# Estimates from a network trained on simulations for materials that may not exist (not first-principles results)

| compound | space group | case | theory | remark | result |
|---|---|---|---|---|---|
| a-Ta0.6Dy0.4O2.1 on 4H-SiC | - | - | ML-r2SCAN with hybrid band edges | a learned potential made the glass; this method failed a lab check; 4f levels left out | electron barrier 0.31 eV |
| ZnCoO3 | C2/c | - | ML-r2SCAN+U | - | shear modulus 58 GPa |
| SrFeO4 | P1 | - | ML-DFT-r2SCAN | - | hole mass 9.2 m_e |
| Zr4GaPd8O3 | Fmm2 | - | ML-DFT-r2SCAN | - | energy of formation -1.44 eV per atom |
| samarium/aluminum nitride (0001) contact | - | - | ML-r2SCAN with HSE06 band edges | this method failed a lab check; 4f levels left out | electron barrier 1.92 eV |
| film of crystalline Nb3Hf on a-Al2O3 | - | - | ML-DFT-r2SCAN | a learned potential made the glass | unrelaxed work of separation 3.33 J/m² |
| Li5Mg2Be3P5S20 | P-1 | interstitial S (S_{i}) diffusion, path: the easiest | ML-HSE06 on a learned potential's paths | - | migration barrier 0.70 eV |
| Al4SbAs3 | P-43m | interchange of one As atom and one Sb atom, charge: 0 | ML-r2SCAN+rVV10 | - | energy to exchange two nearby atoms -0.26 eV |
| Rb3Ce3GeSbTe3S8 | P-42m | - | ML-r2SCAN+rVV10 | - | energy of formation -1.41 eV per atom |
| melt-quenched amorphous Ta63Ni22Nb15 | - | - | ML-DFT-r2SCAN | a learned potential made the glass | density 14.07 g/cm³ |
| In2CoSe3 | P-6 | - | ML-DFT-r2SCAN | - | electronic permittivity 8.7 |
| BaCaMg7Sn7Se16 | C2/c | - | ML-r2SCAN+rVV10 | - | mean electron mass 0.33 electron masses |